# Properties predicted by machine learning for real and hypothetical materials

crystal & space group & functional & result \\
\hline
Au4 Pd5 Rh4 & I4/m & ML-r2SCAN meta-GGA & reflectance at 633 nm 72.1 % \\
Au5 La2 Sn4 & Fmmm & ML-r2SCAN meta-GGA & CIE L* 82.1 \\
Ir5 Mg6 Pt10 Sc9 & C2/m & ML-r2SCAN meta-GGA & K 141 GPa \\
Ac1 Bi1 O7 Tb2 & Imma & ML-r2SCAN meta-GGA & energy of the next conduction band above the lowest one 1.82 eV \\
SrSc2GaPRu & P4/nmm & ML-r2SCAN meta-GGA & ε$_2$^inter(1.25 eV) 18.2 \\
Ni3 Sb2 & Ibam & ML-r2SCAN meta-GGA & C66 58.8 GPa \\
Ni2 Sn2 Sr1 & Fddd & ML-r2SCAN meta-GGA & α$_s$ (opaque sample) 43.5 % \\
Cl34 La12 O1 & P-1 & ML-r2SCAN meta-GGA & θ$_D$ (from mean phonon frequency) 291 K \\